Pbam Bi₂Al₄O₉(010) with a Pca2₁ Bi₂MoO₆(110) overlayer | ML-r²SCAN+rVV10 (remark: this method failed a lab check) | work of separation per unit area: 0.60 J m-2